Estimates for ideal, clean interfaces

We ran ML-estimated r²SCAN+rVV10 on a tetragonal In(101)/tetragonal BaMoO4(101) junction (remark: this method failed a lab check: work of separation) and found that its work of interfacial separation is 0.4 J m-2.
When a cubic ScPd3(100)/hexagonal Ni3N(0001) junction is calculated with ML-estimated r²SCAN+rVV10, the work of interfacial separation is 4 J m-2.
When an orthorhombic IrSi(010)/hexagonal InGaO3(11-20) junction is calculated with ML-estimated r²SCAN+rVV10 (remark: this method failed a lab check: work of separation), the work of interfacial separation is 2.5 J m-2.
We ran ML-estimated r²SCAN+rVV10 on a cubic Rb2S(110)/tetragonal MgF2(100) junction and found that its work of interfacial separation is 0.6 J m-2.
We ran ML-estimated r²SCAN+rVV10 on a cubic LaSe(100)/hexagonal NbGe2(0001) junction and found that its work of interfacial separation is 2 J m-2.
When a cubic HfB12(110)/cubic CsBr(110) junction is calculated with ML-estimated r²SCAN+rVV10 (remark: this method failed a lab check: work of separation), the work of interfacial separation is 0.8 J m-2.
When P63/mmc Be(10-10) on P-3m1 Ta2C(01-11) is calculated with ML-estimated r²SCAN+rVV10, the work of interfacial separation is 3.8 J m-2.
When I41/amd Sn(110) on P6/mmm SrAg5(10-10) is calculated with ML-estimated r²SCAN+rVV10, the work of interfacial separation is 1.6 J m-2.
We ran ML-estimated r²SCAN+rVV10 on C2/m TiO(201) on Im-3m Na(100) and found that its work of interfacial separation is 1.1 J m-2.